Learned estimates of DFT results for known or invented materials (not first-principles results)

Task: estimate the ML-r2SCAN meta-GGA result for Ra2WSO8 (I-43m).
Answer: widest phonon gap 282 cm-1